The numbers that follow are not calculations or measurements: all are machine-learned estimates of what the specified method would give. Some random noise has been added.

With ML-estimated r2SCAN+rVV10, the work of separation (relaxed, with the impurity staying on whichever surface gives the lower energy) for the interface between Au(111) and rutile-type SnO2(101) containing 12.0 atoms/nm² of Si (remark: this method failed a lab check: a work of adhesion's change between two substrates) is about 2.47 J/m2.
[ML-estimated r2SCAN+rVV10] The relaxed work of adhesion for an overlayer of CuPd(110) on Hf-ended orthorhombic perovskite-type SrHfO3(101) with 7.5 C atoms per square nanometre at the buried interface (remark: this method failed a lab check: a work of adhesion's change between two substrates) is about 0.89 J/m2.
We consider the Mg(0001)/bixbyite-type Sc2O3(110) interface after the addition of 12.5 atoms of O per square nanometre (remark: not checked against measurements), for which the ML-estimated r2SCAN work of adhesion (energy per area to part the interface into relaxed surfaces, leaving the impurity where the energy is lower) is 1.61 J/m2.
Modelling WSi2(101) (molybdenum disilicide structure) coated with Ga(010), with an amount of S equivalent to 1.12 ML at the boundary (remark: this method has passed no lab check, and failed one on pairs that react) with ML-estimated r2SCAN+rVV10, one finds that the relaxed separation work (lower of the values for leaving the impurity on the film or on the substrate) is 1.0 J/m².
Estimated relaxed separation work (lower of the values for leaving the impurity on the film or on the substrate) for In(101)/δ-MoN-type MoN(0001) with 6.2e14 atoms/cm² of Cl between film and substrate (remark: this method has passed no lab check, and failed one on pairs that react) (ML-estimated r2SCAN+rVV10): 1.07 J/m².
The entry for the Au(001)/V-ended VB2(0001) (aluminium diboride structure) junction incorporating C at 2.2 atoms per nm² (remark: not checked against measurements) records the ML-estimated r2SCAN relaxed separation work (lower of the values for leaving the impurity on the film or on the substrate) as about 3.14 J/m².
The ML-estimated r2SCAN+rVV10 result for the relaxed separation work (lower of the values for leaving the impurity on the film or on the substrate) of the interface between Ni(001) and LiGaO2(010) (β-NaFeO2 structure) containing 0.67 ML of H (remark: this method failed a lab check: a work of adhesion's change between two substrates) is 1.3 J/m².
The interfacial work of separation that ML-estimated r2SCAN+rVV10 assigns to the Bi(0001)/CoSi2(110) (fluorite structure) interface with 9.2 atoms of N per square nanometre (remark: this method has passed no lab check, and failed one on pairs that react) is 1.0 J/m2.
Within ML-estimated r2SCAN, the separation energy per unit area (after relaxation, impurity kept on the side that minimizes the energy) for the Tl(0001)/W2C(101) (ζ-Fe2N structure) interface with B at a coverage of 0.46 ML (remark: not checked against measurements) comes to 1.15 J/m2.
In ML-estimated r2SCAN+rVV10, the relaxed film-substrate work of separation associated with the Ir(111)/corundum-type In2O3(0001) interface with F at a dose of 1.0e15 cm^-2 (remark: this method failed a lab check: a work of adhesion's change between two substrates) is 1.3 J/m².
Entry for the Mo(110)/CrB-type NbB(111) boundary decorated with 6.8e14 C atoms per square centimetre (remark: not checked against measurements): ML-estimated r2SCAN film-substrate work of separation (including relaxation, with the impurity remaining on the surface where it is more stable) = 4.19 J/m².
If ML-estimated r2SCAN is used for a layer of Sn(100) on a substrate of PtSi(111) (MnP structure) with 7.5 atoms/nm² of Cl sandwiched between them (remark: not checked against measurements), the resulting relaxed separation energy per unit area is 0.58 J/m2.
With the ML-estimated r2SCAN functional, the work of separation (relaxed separated slabs minus the joined interface, per unit area, with the impurity on its preferred side) for an interface holding a sheet density of 8.0e14 Cl atoms per cm² between Os(0001) and C-ended WC(0001) (tungsten carbide structure) (remark: not checked against measurements) works out to 0.24 J/m².
Property: relaxed separation work (lower of the values for leaving the impurity on the film or on the substrate); system: a film of CuAu(101) on cuprite-type Cu2O(111) with 0.38 ML of O at the interface (remark: this method failed a lab check: a work of adhesion's change between two substrates); ML-estimated r2SCAN+rVV10 value: about 1.44 J/m².
We consider Ce(111) in contact with Sr-ended SrHfO3(101) (orthorhombic perovskite structure) across an interface containing an amount of O equivalent to 1.07 ML (remark: this method failed a lab check: a work of adhesion's change between two substrates), for which the ML-estimated r2SCAN+rVV10 film-substrate work of separation (including relaxation, with the impurity remaining on the surface where it is more stable) is 1.6 J/m2.
Next is Pd(111) on Mo2C(101) (ζ-Fe2N structure) with 13.0 atoms of H per square nanometre trapped beneath the film (remark: this method has passed no lab check, and failed one on pairs that react), where ML-estimated r2SCAN+rVV10 puts the work of separation (relaxed, with the impurity staying on whichever surface gives the lower energy) at about 2.53 J/m2.
